Estimated by a model fitted to DFT

[surrogate HSE06] monoclinic HfO2, Ta on Hf's site next to interstitial Li: binding energy (attraction positive) for Ta_Hf(-1) + Li_i(0) → Ta_Hf–Li_i(-1) = 0.42 eV
[surrogate HSE06] 4H-SiC (space group P63mc), complex of one Zn atom in place of a host Si atom and the Cu interstitial at nearest-neighbour separation: neutral complex dissociation energy = 3.49 eV
[ML-predicted HSE06] hafnon, HfSiO4, In_Si-Be_i complex (remark: shallow levels aren't counted): transition level above valence band (-1/-3) = 6.95 eV
[estimated HSE06] α-Al₂O₃ (space group R3̄c, rhombohedral), Al-site vacancy paired with an interstitial vanadium atom: association energy ((V_Al-vanadiumᵢ)′′′ from V_Al′′′ + vanadiumᵢ×, positive = bound) = 1.07 eV
[ML-predicted HSE06] alpha-quartz SiO2 (space group P3221), Ba_Si-Ga_Si complex: binding energy of the pair in charge state +1 = 1.89 eV
[ML-predicted HSE06] monoclinic ZrO2, In on Zr's site next to Mg on Zr's site (remark: shallow levels aren't counted): E_C − ε(+2/+1) = 4.94 eV
[ML-predicted HSE06] diamond cubic Si (space group Fd-3m), Pt_Si-Cu_i pair (remark: shallow levels aren't counted): 0/-1 transition level relative to the CBM (downward) = 0.3 eV
[estimated HSE06] zinc-blende GaAs, Ta at a site normally held by Ga directly beside Si at a site normally held by Ga: binding energy (positive if they attract) (Fermi level at the valence band's top) = -0.58 eV
[surrogate HSE06] wurtzite GaN, Ca_Ga-Se_N complex: binding energy with the Fermi level at mid-gap = 0.4 eV
[ML-HSE06] β-Ga2O3, vacancy left by a missing Ga atom directly beside one Cu atom in place of a host Ga atom: pair binding energy (Cu_Ga(-1) + v_Ga(-1) → Cu_Ga–v_Ga(-2)) = 0.31 eV
[estimated HSE06] B4 ZnO, N_O-Cl_i pair: stabilization energy of the pair in N_O(-1) + Cl_i(+1) → N_O–Cl_i(0) = 1.13 eV